However they are worded, all statements below give machine-learned estimates of the named method's results, not calculations or measurements. Some random noise has been added.

The ML-predicted HSE06 hybrid DFT result for the binding energy E_b (neutral pair from neutral constituents, energy cost of separating the pair) of the Bi–In complex (BiGe–InSi) in zinc-blende SiGe (F-43m, compositionally ordered alloy) is about 1.4 eV.
The binding energy (positive if they attract) (between neutral defects) obtained with ML-predicted HSE06 hybrid DFT for the (Cᵢ + Sc_{Si}) complex in zinc blende Si₀.₅Ge₀.₅ (ordered alloy structure) is 1.14 eV.
For the Mo_i-Ta_i complex in diamond-cubic Ge, we find the ML-predicted HSE06 hybrid DFT pair binding energy (positive means attraction) for neutral pair from neutral constituents to be about 1.11 eV.
ML-predicted HSE06 hybrid DFT neutral-interstitial binding energy for the defect in diamond cubic Si (Fd-3m) made by adding zirconium at an interstitial site to a single SeV defect: 2.7 eV.
In the case of the Na_Si-F_i complex in Si, the binding energy (positive if they attract) (between neutral defects) from ML-predicted HSE06 hybrid DFT is about 2.4 eV.
Modelling palladium in an interstitial position next to an oxygen substitutional (Pd_i–O_Si) in Si-I with ML-predicted HSE06 hybrid DFT, one finds that the pairing energy for neutral defects (energy cost of separating the pair) is 1.9 eV.
The ML-predicted HSE06 hybrid DFT binding energy E_b (> 0 is attractive) for neutral defects for substitutional Re on the Si site neighboring the Al interstitial in zinc-blende Si0.5Ge0.5 (compositionally ordered alloy) is 2.5 eV.
For the complex formed when an extra hafnium atom between lattice sites joins a vacancy decorated with two Al on adjacent substitutional sites in diamond-cubic Ge (Fd-3m) (remark: all defects neutral), ML-predicted HSE06 hybrid DFT gives the stepwise interstitial binding energy as 2.1 eV.
At the ML-predicted HSE06 hybrid DFT level, the sequential binding energy (energy with which the preformed neutral cluster holds one further neutral interstitial) for the complex formed when the Na_i defect joins a cluster of three Bi substituted next to a vacancy in Si-I is 1.1 eV.
The overall binding energy for the vacancy-centred NP3V cluster in Ge (remark: all defects neutral), according to ML-predicted HSE06 hybrid DFT, is about 6.18 eV.
In the case of interstitial B next to interstitial Zr in diamond-cubic Ge (Fd-3m), the binding energy Eb for neutral pair from neutral constituents (positive means attraction) from ML-predicted HSE06 hybrid DFT is about 2.3 eV.
Checked the ML-predicted HSE06 hybrid DFT E$_{bind}$ (neutral pair from neutral constituents, > 0 is attractive) for the scandium-sodium pair ($\mathrm{Sc_{Ge}}$–$\mathrm{Na_{i}}$) in zinc blende SiGe (ordered mixed crystal) and got 1.74 eV.
Method: ML-predicted HSE06 hybrid DFT; property: E_b (positive if bound) for neutral defects; structure: the chromium–lanthanum complex (Crᵢ–La_Ge) in zincblende SiGe (ordered alloy phase); value: about 1.64 eV.
The Eb (positive = bound) for neutral pair from neutral constituents obtained with ML-predicted HSE06 hybrid DFT for Ag on Ge's site next to Sr on Si's site in zinc-blende SiGe (F-43m, an ordered alloy) is about 1.8 eV.
Note on Pt at an interstitial site complexed with a substitutional Mg impurity in Si: binding energy (positive if they attract) (between neutral defects) with ML-predicted HSE06 hybrid DFT is 3.49 eV.
